{"compound": "RhPSe", "space_group": "P2₁3, No. 198", "system": "Br at the Se position (Br_Se)", "method": "ML-HSE06", "remark": "further charges may be stable", "(+/0) level relative to the valence band maximum [eV]": 1.8}
{"compound": "Ce9Ho4O3", "space_group": "P63/mmc", "method": "ML-r2SCAN", "compression modulus [GPa]": 52}